# Learned estimates of DFT results (not simulated directly)

When V3Pt on O-terminated diamond(111) is calculated with ML-r2SCAN meta-GGA, the γ<sub>int</sub> is -4.45 J/m2.
When Ti<sub>5</sub>Sn<sub>3</sub> in contact with Si(111), with Ga segregation is calculated with ML-r2SCAN meta-GGA, the γ<sub>int</sub> is 0.13 J/m2.
When LaSi<sub>2</sub> in contact with GaN(10-10) is calculated with ML-r2SCAN meta-GGA, the γ<sub>int</sub> is 0.53 J/m2.
When Sc2Pt on β-Ga2O3(-201) is calculated with ML-r2SCAN meta-GGA, the γ<sub>int</sub> is -4.87 J/m2.
We ran ML-r2SCAN meta-GGA on TaSi<sub>2</sub> in contact with AlGaN<sub>2</sub>(0001) and found that its γ<sub>int</sub> is 1.81 J/m2.
We ran ML-r2SCAN meta-GGA on YZn on SiGe(001) and found that its γ<sub>int</sub> is -0.72 J/m2.
We ran ML-r2SCAN meta-GGA on IrSn<sub>2</sub> in contact with Si(001), with Ag segregation and found that its γ<sub>int</sub> is 0.79 J/m2.
We ran ML-r2SCAN meta-GGA on MgRh in contact with ZnSe(001) and found that its γ<sub>int</sub> is 0.08 J/m2.
We ran ML-r2SCAN meta-GGA on ZrSi in contact with CdS(000-1) and found that its γ<sub>int</sub> is -0.50 J/m2.
When Zr<sub>3</sub>Ga<sub>2</sub> in contact with Ge(111) is calculated with ML-r2SCAN meta-GGA, the γ<sub>int</sub> is -0.18 J/m2.
We ran ML-r2SCAN meta-GGA on MoNi4 on AlN(0001) and found that its γ<sub>int</sub> is 2.59 J/m2.
When Hf<sub>5</sub>Ga<sub>3</sub> in contact with β-Ga<sub>2</sub>O<sub>3</sub>(-201) is calculated with ML-r2SCAN meta-GGA, the γ<sub>int</sub> is -2.76 J/m2.
When Zr<sub>5</sub>Ge<sub>3</sub> in contact with AlGaSb<sub>2</sub>(001) is calculated with ML-r2SCAN meta-GGA, the γ<sub>int</sub> is 0.48 J/m2.
When TaAl3 on AlP(001) is calculated with ML-r2SCAN meta-GGA, the γ<sub>int</sub> is 1.29 J/m2.
When ScPd<sub>2</sub>Ga in contact with AlN(000-1) is calculated with ML-r2SCAN meta-GGA, the γ<sub>int</sub> is 1.42 J/m2.
We ran ML-r2SCAN meta-GGA on BaGe in contact with ZnO(0001) and found that its γ<sub>int</sub> is -1.12 J/m2.
We ran ML-r2SCAN meta-GGA on YAg in contact with SiGe(110) and found that its γ<sub>int</sub> is -0.74 J/m2.
We ran ML-r2SCAN meta-GGA on Hf<sub>3</sub>Rh<sub>5</sub> in contact with α-Ga<sub>2</sub>O<sub>3</sub>(0001) and found that its γ<sub>int</sub> is -0.51 J/m2.
When ZrNi<sub>2</sub>Ga in contact with BeTe(001) is calculated with ML-r2SCAN meta-GGA, the γ<sub>int</sub> is 0.33 J/m2.
When NiGa on InGaAs2(110) is calculated with ML-r2SCAN meta-GGA, the γ<sub>int</sub> is 0.90 J/m2.
When RhSn2 on H-terminated diamond(110) is calculated with ML-r2SCAN meta-GGA, the γ<sub>int</sub> is -0.11 J/m2.
We ran ML-r2SCAN meta-GGA on YRh in contact with diamond(001) and found that its γ<sub>int</sub> is 3.29 J/m2.
We ran ML-r2SCAN meta-GGA on TaSi<sub>2</sub> in contact with H-terminated diamond(110) and found that its γ<sub>int</sub> is 1.40 J/m2.
We ran ML-r2SCAN meta-GGA on K in contact with 6H-SiC(0001) and found that its γ<sub>int</sub> is 2.22 J/m2.